Estimates for ideal, clean interfaces

- P63/mmc Zr(0001) on I4/m Nb21S8(100): ML-estimated r2SCAN+rVV10 work of separation 3.7 J/m²
- RhTe (10-10)/InGaN2 (100) [wurtzite (11-20)]: ML-estimated r2SCAN+rVV10 (remark: this method failed a lab check: work of separation) work of separation 0.7 J/m²
- Sb2S3 (100)/CaZrO3 (100): ML-estimated r2SCAN+rVV10 work of separation 0.7 J/m²
- Pt (111)/CoSn2 (101): ML-estimated r2SCAN+rVV10 work of separation 3.1 J/m²
- rhombohedral InSe (0001)/Ba2ZnBi2 (110): ML-estimated r2SCAN+rVV10 work of separation 0.4 J/m²
- NbIr3 (110)/TaS2 (0001): ML-estimated r2SCAN+rVV10 work of separation 2.3 J/m²
- Ag (100)/HfSe2 (0001): ML-estimated r2SCAN+rVV10 (remark: this method failed a lab check: work of separation) work of separation 0.8 J/m²
- Sb(0001) on TiSi(001) (FeB structure): ML-estimated r2SCAN+rVV10 (remark: this method has passed no lab check, and failed one on pairs that react) work of separation 1 J/m²